# Machine-learning estimates for materials that may not exist

Crystal; Space group; System; Theory; Result
SrCl₂; Pnnm; for T = 300 K; ML-r²SCAN+rVV10; median speed (heat carriers) 1.93 km/s
tetragonal VCeO₄; I4₁/amd; for T = 300 K; ML-r²SCAN+U; lattice thermal conductivity 8.1 W/(m K)